Predictions of a model fitted to DFT for real and hypothetical materials (not calculations)

Calculations on H<sub>47</sub>Y<sub>36</sub>C<sub>17</sub> glass (2.346 g/cc) with ML-r2SCAN+rVV10 (remark: a learned potential made the glass) yield a Young's modulus of 104 GPa.
Calculations on amorphous Mg71Sn15Ga14 oxide with ML-r2SCAN+rVV10 (remark: a learned potential made the glass) yield a Young's modulus of 129 GPa.
With ML-r2SCAN+rVV10, we obtain for amorphous Si57B20Sr18Zn5 oxide (remark: a learned potential made the glass) a Young's modulus of 54 GPa.
With ML-r²SCAN, we obtain for glassy Ni<sub>69</sub>Hf<sub>21</sub>Zr<sub>10</sub> (remark: a learned potential made the glass; the modulus is about 15% above a fully relaxed glass's) a Young's modulus of 113 GPa.
With ML-r2SCAN+rVV10, we obtain for La<sub>2</sub>O<sub>3</sub>/GeO<sub>2</sub>-doped SnO<sub>2</sub> glass (4.7 mol% La<sub>2</sub>O<sub>3</sub> and 4.2 mol% GeO<sub>2</sub>) (remark: a learned potential made the glass) a Young's modulus of 119 GPa.
With ML-r2SCAN+rVV10, we obtain for Te<sub>91</sub>Se<sub>6</sub>Ge<sub>3</sub> glass (remark: a learned potential made the glass) a Young's modulus of 19 GPa.
Calculations on Si<sub>46</sub>Nb<sub>37</sub>H<sub>11</sub>O<sub>6</sub> glass (2.185 g/cc) with ML-r2SCAN+rVV10 (remark: a learned potential made the glass) yield a Young's modulus of 141 GPa.
With ML-r2SCAN+rVV10, we obtain for P<sub>2</sub>O<sub>5</sub>-HfO<sub>2</sub> glass (molar ratio 58.7:41.3) (remark: a learned potential made the glass) a Young's modulus of 63 GPa.
Calculations on amorphous Al78Mg22 oxynitride with 9% N with ML-r2SCAN+rVV10 (remark: a learned potential made the glass) yield a Young's modulus of 153 GPa.
With ML-r2SCAN+rVV10, we obtain for amorphous Ta33Hf24Co23Na20 oxide (remark: a learned potential made the glass) a Young's modulus of 94 GPa.
With ML-r2SCAN+rVV10, we obtain for Se<sub>61</sub>As<sub>36</sub>Te<sub>3</sub> glass (remark: a learned potential made the glass) a Young's modulus of 15 GPa.
Calculations on glassy Ni<sub>73</sub>B<sub>16</sub>Co<sub>11</sub> with ML-r²SCAN (remark: a learned potential made the glass; the modulus is about 15% above a fully relaxed glass's) yield a Young's modulus of 132 GPa.